crystal, functional, remark, barrier height ΦBn [eV]
ML GaSe/TiSe2 interface, ML-r²SCAN+rVV10 with HSE06 band edges, this method failed a lab check, 2.0
ML phosphorene/IrO2(110) interface, ML-r²SCAN+rVV10 with HSE06 band edges, this method failed a lab check, 0.3
ML PtSe2/Al(110) interface, ML-r²SCAN+rVV10 with HSE06 band edges, this method failed a lab check, 0.9
ML α-In2Se3 (octahedral In down)/Ag(100) interface, ML-r²SCAN+rVV10 with HSE06 band edges, this method failed a lab check, -0.5
ML HfSe2/PtTe2 interface, ML-r²SCAN+rVV10 with HSE06 band edges, this method failed a lab check, 0.2
ML α-In2Se3 (tetrahedral In down)/Ca2N interface, ML-r²SCAN+rVV10 with HSE06 band edges, this method failed a lab check, 0.3
ML MoS2/As(0001) interface, ML-r²SCAN+rVV10 with HSE06 band edges, this method failed a lab check, 0.3
ML PdSe2/PdBi2 interface, ML-r²SCAN+rVV10 with HSE06 band edges, this method failed a lab check, 0.6
monolayer SnS on HfSiS, ML-r²SCAN+rVV10 with HSE06 band edges, this method failed a lab check, 1.6
ML HfS2/Nb(110) interface, ML-r²SCAN+rVV10 with HSE06 band edges, this method failed a lab check, 0.4
ML h-BN/Sn(101) interface, ML-r²SCAN+rVV10 with HSE06 band edges, this method failed a lab check, 2.8
monolayer antimonene on W(110), ML-r²SCAN+rVV10 with HSE06 band edges, this method failed a lab check, 0.9
ML MoTe2/Al(110) interface, ML-r²SCAN+rVV10 with HSE06 band edges, this method failed a lab check, 0.4
ML ZrS3/ZrTe2 interface, ML-r²SCAN+rVV10 with HSE06 band edges, this method failed a lab check, 0.4
ML PdSe2/VTe2 interface, ML-r²SCAN+rVV10 with HSE06 band edges, this method failed a lab check, 1.2
ML PdS2/Mo(111) interface, ML-r²SCAN+rVV10 with HSE06 band edges, this method failed a lab check, 1.3
ML MoTe2/Zn(0001) interface, ML-r²SCAN+rVV10 with HSE06 band edges, this method failed a lab check, 0.5
ML MoSi2N4/Mo(110) interface, ML-r²SCAN+rVV10 with HSE06 band edges, this method failed a lab check, 0.0
monolayer ZrSe2 on Re(10-10), ML-r²SCAN+rVV10 with HSE06 band edges, this method failed a lab check, 0.4
monolayer InSe on Ru(11-20), ML-r²SCAN+rVV10 with HSE06 band edges, this method failed a lab check, 1.0
ML ZrSe3/In(101) interface, ML-r²SCAN+rVV10 with HSE06 band edges, this method failed a lab check, 0.4
monolayer SnSe on Pd(100), ML-r²SCAN+rVV10 with HSE06 band edges, this method failed a lab check, 0.6
ML ZrSe2/Sb(01-12) interface, ML-r²SCAN+rVV10 with HSE06 band edges, this method failed a lab check, 0.2
ML HfSe2/Au(111) interface, ML-r²SCAN+rVV10 with HSE06 band edges, this method failed a lab check, 0.2
ML PtS2/Bi(01-12) interface, ML-r²SCAN+rVV10 with HSE06 band edges, this method failed a lab check, 0.6
ML HfSe2/Ir(100) interface, ML-r²SCAN+rVV10 with HSE06 band edges, this method failed a lab check, 0.5
ML α-In2Se3 (octahedral In down)/Mg(0001) interface, ML-r²SCAN+rVV10 with HSE06 band edges, this method failed a lab check, -0.3
ML InSe/Mo(110) interface, ML-r²SCAN+rVV10 with HSE06 band edges, this method failed a lab check, 1.0
ML PbI2/ZrSiSe interface, ML-r²SCAN+rVV10 with HSE06 band edges, this method failed a lab check, 0.7
ML PdS2/NbN(100) interface, ML-r²SCAN+rVV10 with HSE06 band edges, this method failed a lab check, 0.8
ML PtSe2/Cr(100) interface, ML-r²SCAN+rVV10 with HSE06 band edges, this method failed a lab check, 1.6
ML MoSSe (S side down)/Y(0001) interface, ML-r²SCAN+rVV10 with HSE06 band edges, this method failed a lab check, 0.6